Predictions of a model fitted to DFT for possibly hypothetical materials (not simulated directly):

[ML-hybrid DFT (HSE06)] AuLi₄O₅Y in Cmcm: reflectance R (hν < Eg) = 0.102
[ML-hybrid DFT (HSE06)] CuMoCaF6 in P-31c: reflectance R (hν < Eg) = 0.0483